Approximate values from a learned model for real and hypothetical materials.

Al4Y2Sr6O15 (C2), substitutional Cl impurity at the O site (Cl_O)
functional: ML-HSE06
remark: further charges may be stable
(+/0) CTL above the VBM: 5.18 eV

HfAg3F7 (Cm), substitutional Cl impurity at the F site (Cl_F)
functional: ML-HSE06
remark: further charges may be stable
(+/0) CTL above the VBM: 0.75 eV